Task: estimate the ML-r2SCAN result for Ba3HfO5 (space group P4/m).
Answer: conduction-band effective mass 0.8 mₑ